Note: every value here is a machine-learned estimate of the named method's result; none was calculated or measured. Some random noise has been added.

Within ML-DFT-HSE06, the pair binding energy (neutral defects, positive = bound) for a zirconium–vacancy defect pair (Zr_i–v_B) in cubic BAs (F-43m, #216) comes to 4.5 eV.
For the Ta interstitial where TiPt8 (relaxed from COD 1522696) meets Si (110) (remark: an idealized interface), we find the ML-DFT-r2SCAN segregation energy to be -1.6 eV.
ML-DFT-HSE06 puts the binding energy (positive if they attract) (between neutral defects) for a nitrogen–sodium defect pair (Nᵢ–Na_Ge) in diamond-cubic Ge (Fd3̄m) at about 2.2 eV.
Within the ML-DFT-HSE06 approximation, the total binding energy for a cluster of two As and two Al substituted next to a vacancy in α-Ge (remark: all defects neutral) takes the value 3.77 eV.
Evaluating the interstitial trapping energy for the Nb_i defect trapped by a cluster of three N substituted next to a vacancy in α-germanium (remark: all defects neutral) with ML-DFT-HSE06 gives 3.6 eV.
According to ML-DFT-HSE06, the binding energy (positive if they attract) (between neutral defects) for P on S's site next to interstitial Fe in 2H-MoS2 (P63/mmc) equals 1.6 eV.
The ML-DFT-HSE06 data give the full dissociation energy (cost of separating the cluster into a vacancy and individual dopants, all neutral) for the vacancy-centred P2AsV cluster in Si as 5.3 eV.
